## TiAl(101)/BeO(11−20)
ML-r2SCAN+rVV10 with HSE06 band edges results
barrier height Φ_Bn: 4.72 eV

## Rb3V4P2O12 (#142)
ML-r2SCAN, quasi-harmonic to first order results
r²SCAN orientation-averaged coefficient of linear thermal expansion at 300 K: 9.5 ppm/°C

## K4LiNCl2 (#10)
ML-r2SCAN+rVV10 results
effective hole mass: 5.6 mₑ

## strontium lanthanum aluminum oxide (SrLa2Al2O7) (#139), fluorine-on-oxygen substitution, growth conditions giving the lowest defect formation energy
ML-r2SCAN with HSE06 band edges results
remark: further charges may be stable
formation energy ΔE_f with the Fermi level at the center of the bandgap: -1.26 eV